Machine-learning estimates, not calculations

zinc-blende ZnS, S-site Te with an adjacent S vacancy, q = +1 by estimated HSE06 => migration energy 2.35 eV
CuAu-I ordered InGaAs2 (P-4m2), substitutional Lu on the In site paired with the Be_Ga substitutional defect at nearest-neighbour distance, an ordered alloy by ML-predicted HSE06 => binding energy (Fermi level at the conduction band's bottom) 0.01 eV